Estimated by a model fitted to DFT

1. cubic V(100) deposited on cubic NiO(100): estimated r2SCAN+rVV10 (remark: this method failed a lab check: work of separation) work of separation per unit area 2.88 J m-2
2. tetragonal CdAs2(100) deposited on tetragonal Ag2BaGeS4(110): estimated r2SCAN+rVV10 work of separation per unit area 0.83 J m-2
3. cubic ZrN(100) deposited on rhombohedral RbHoO2(10-14): estimated r2SCAN+rVV10 (remark: this method failed a lab check: work of separation) work of separation per unit area 1.37 J m-2
4. hexagonal BaAgP(0001) deposited on tetragonal Pr2O2Te(101): estimated r2SCAN+rVV10 work of separation per unit area 0.92 J m-2
5. P213 FeSi(110) on I-42d ZnGeP2(110): estimated r2SCAN+rVV10 work of separation per unit area 2.11 J m-2
6. Ti-terminated CaTiO3(010) with a CuPd(110) overlayer: estimated r2SCAN+rVV10 (remark: this method failed a lab check: a work of adhesion's change between two substrates) interface separation energy 1.27 J m-2
7. cubic Ir(100) deposited on rhombohedral CuRhO2(10-11): estimated r2SCAN+rVV10 (remark: this method failed a lab check: work of separation) work of separation per unit area 3.05 J m-2
8. cubic YP(100) deposited on cubic SrSe(100): estimated r2SCAN+rVV10 (remark: this method failed a lab check: work of separation) work of separation per unit area 0.47 J m-2
9. Pt3Sn(111) on TiSi(001) (FeB structure): estimated r2SCAN+rVV10 (remark: this method has passed no lab check, and failed one on pairs that react) interface separation energy 3.54 J m-2
10. Im-3m Fe(111) on R-3 MgPSe3(0001): estimated r2SCAN+rVV10 (remark: this method failed a lab check: work of separation) work of separation per unit area 2.05 J m-2
11. hexagonal TaGe2(10-10) deposited on cubic LuPd(100): estimated r2SCAN+rVV10 work of separation per unit area 3.48 J m-2
12. tetragonal Ba4As2O(001) deposited on tetragonal Sr2ZnN2(001): estimated r2SCAN+rVV10 work of separation per unit area 0.66 J m-2
13. tetragonal Ti5Si4(001) deposited on hexagonal YB2(10-11): estimated r2SCAN+rVV10 work of separation per unit area 3.86 J m-2
14. Pm-3m TbZn(100) on I4/mcm W5Si3(100): estimated r2SCAN+rVV10 work of separation per unit area 3.74 J m-2
15. rhombohedral Pd20Te7(11-20) deposited on orthorhombic ZrGe(001): estimated r2SCAN+rVV10 work of separation per unit area 2.72 J m-2
16. hexagonal PdTe(10-11) deposited on tetragonal Co2B(211): estimated r2SCAN+rVV10 work of separation per unit area 2.58 J m-2
17. Fd-3m HfW2(100) on Fm-3m KBr(100): estimated r2SCAN+rVV10 (remark: this method failed a lab check: work of separation) work of separation per unit area 0.71 J m-2
18. Pm-3m YbPd(110) on P-3m1 PdTe2(0001): estimated r2SCAN+rVV10 work of separation per unit area 1.98 J m-2
19. Ta2Si(101) with a Pb(001) overlayer: estimated r2SCAN+rVV10 (remark: this method has passed no lab check, and failed one on pairs that react) interface separation energy 1.76 J m-2
20. cubic ZrC(100) deposited on cubic Co(111): estimated r2SCAN+rVV10 work of separation per unit area 2.98 J m-2
21. hexagonal Hf(10-10) deposited on cubic Ag(110): estimated r2SCAN+rVV10 work of separation per unit area 2.66 J m-2
22. orthorhombic Nb2B3(111) deposited on orthorhombic SrCaSn(001): estimated r2SCAN+rVV10 (remark: this method failed a lab check: work of separation) work of separation per unit area 1.78 J m-2
23. cubic BaNbO3(110) deposited on cubic Ir(111): estimated r2SCAN+rVV10 work of separation per unit area 2.22 J m-2
24. cubic NaH(100) deposited on rhombohedral SrCN2(11-20): estimated r2SCAN+rVV10 work of separation per unit area 0.4 J m-2